Calculated results with some random noise added

formula & space group & case & method & remark & result \\
\hline
w-aluminium nitride & - & vacancy-Ge pair (v$_{\mathrm{Al}}$–Ge$_{\mathrm{Al}}$) & approximate HSE & v_Al can rearrange into a lower defect & association energy (neutral pair from neutral constituents, positive = bound) 3.87 eV \\
nickel monosilicide (NiSi) & Pnma & v$_{\mathrm{Si}}$-mediated As$_{\mathrm{Si}}$ diffusion, orthorhombic & approximate r²SCAN & - & ΔE$_{m}$ ([0 1 0] direction) 1.53 eV \\
carborundum (SiC) & F$\bar{4}$3m & interstitial La diffusion, 3C, charge state +3 & approximate r²SCAN & - & ΔE$_{m}$ for 3D migration 2.8 eV \\
rhombohedral perovskite lanthanum aluminium oxide & - & Mg-F pair (Mg$_{\mathrm{Al}}$–F$_{\mathrm{O}}$) & approximate HSE & - & association energy ((F$_{\mathrm{O}}$-Mg$_{\mathrm{Al}}$) (q = +2) from F$_{\mathrm{O}}$ (q = +1) + Mg$_{\mathrm{Al}}$ (q = +1), positive = bound) 0.24 eV \\
calcium difluoride (CaF$_{2}$) & Fm$\bar{3}$m & Na-La pair (Na$_{\mathrm{Ca}}$–La$_{\mathrm{Ca}}$) & approximate HSE & the host may rearrange around La_Ca–Na_Ca(-2) & double acceptor level (-2/-1) above E$_{v}$ 9.12 eV \\
α-quartz silicon(IV) oxide & - & H-S pair (H$_{\mathrm{i}}$–S$_{\mathrm{O}}$) & approximate HSE & the host may rearrange around S_O–H_i(+2) & association energy ((S$_{\mathrm{O}}$-H$_{\mathrm{i}}$) (q = +2) from S$_{\mathrm{O}}$ (q = +1) + H$_{\mathrm{i}}$ (q = +1), positive = bound) -1.45 eV \\
InGaZnO4 & P2/m & N on O's site next to interstitial F, an ordered alloy & approximate HSE & N_O–F_i(+1) can rearrange into a lower defect; the host may rearrange around N_O–F_i(+1); N_O–F_i(0) can rearrange into a lower defect; the host may rearrange around N_O–F_i(0); N_O–F_i can rearrange into a lower defect & donor level (0/+1) above E$_{v}$ 2.3 eV \\
alpha-aluminum(III) oxide & - & Ge-C pair (Ge$_{\mathrm{Al}}$–C$_{\mathrm{Al}}$) & approximate HSE & - & association energy (Fermi energy at mid-gap, positive = bound) 0.4 eV \\
TiO2 & I41/amd & W migration by the interstitial mechanism, anatase, charge +4 & approximate HSE & - & ΔE$_{m}$ for 3D migration 2.21 eV \\
zinc telluride (ZnTe) & F$\bar{4}$3m & interstitial Ga diffusion, zinc-blende, charge state +1 & approximate HSE & - & ΔE$_{m}$ for 3D migration 1.77 eV \\
baddeleyite-type hafnium(IV) oxide & - & H-Zr pair (H$_{\mathrm{i}}$–Zr$_{\mathrm{Hf}}$) & approximate HSE & - & association energy ((Zr$_{\mathrm{Hf}}$-H$_{\mathrm{i}}$) (q = +1) from Zr$_{\mathrm{Hf}}$ (q = 0) + H$_{\mathrm{i}}$ (q = +1), positive = bound) 0.14 eV \\
alpha-quartz germanium(IV) oxide & - & H-Y pair (H$_{\mathrm{i}}$–Y$_{\mathrm{Ge}}$) & approximate HSE & Y_Ge can rearrange into a lower defect & association energy ((Y$_{\mathrm{Ge}}$-H$_{\mathrm{i}}$) (q = 0) from Y$_{\mathrm{Ge}}$ (q = -1) + H$_{\mathrm{i}}$ (q = +1), positive = bound) 1.31 eV \\
m-zirconium(IV) oxide & - & Ge-Cl pair (Ge$_{\mathrm{Zr}}$–Cl$_{\mathrm{O}}$) & approximate HSE & Cl_O–Ge_Zr(+5) may not be converged; the host may rearrange around Cl_O–Ge_Zr(+5); the host may rearrange around Cl_O(+3) & association energy ((Cl$_{\mathrm{O}}$-Ge$_{\mathrm{Zr}}$) (q = +5) from Cl$_{\mathrm{O}}$ (q = +3) + Ge$_{\mathrm{Zr}}$ (q = +1) + h⁺, positive = bound) 1 eV \\
hexagonal La2O3 & P-3m1 & N on O's site next to N on O's site & approximate HSE & N_O–N_O(+4) may not be converged; the host may rearrange around N_O(+2); a level of N_O–N_O may be missing & association energy ((N$_{\mathrm{O}}$-N$_{\mathrm{O}}$) (q = +4) from N$_{\mathrm{O}}$ (q = +2) + N$_{\mathrm{O}}$ (q = +2), positive = bound) 3.48 eV \\
cubic diindium trioxide & - & H-Zn pair (H$_{\mathrm{i}}$–Zn$_{\mathrm{In}}$) & approximate HSE & - & association energy (neutral pair from neutral constituents, positive = bound) 2.4 eV \\
zinc-blende indium monophosphide & F$\bar{4}$3m & vacancy-S pair (v$_{\mathrm{In}}$–S$_{\mathrm{P}}$) & approximate HSE & S_P–v_In(+1) can rearrange into a lower defect; S_P–v_In can rearrange into a lower defect & donor level (0/+1) below E$_{c}$ 1.38 eV \\